| Crystal | Space group | System | Method | Result |
|---|---|---|---|---|
| Ga$_2$Ba$_2$Se$_5$ (11$\bar{1}$) surface | C2/c | - | an ML model of the study of adsorption in HSE06 (starting from r2SCAN's structures) | HSE06 ΔE$_{ads}$(S) 0.37 eV |
| AuCo$_2$La$_4$C$_2$Se (11$\bar{2}$3) surface | P$\bar{6}$m2 | - | ML-RPBE | energy of nitrogen adsorption with the revised Perdew–Burke–Ernzerhof (RPBE) functional -1.29 eV |
| AgZnBTe3 | Cm | (010) surface | an ML model of the study of adsorption in HSE06 (starting from r2SCAN+rVV10's structures) | HSE06 ΔE$_{ads}$(O) 0.92 eV |
| HgAg$_2$F$_4$ (100) surface | P2$_1$/c | - | ML-r2SCAN | adsorption energy of NH$_3$ calculated with the r²SCAN functional -0.87 eV |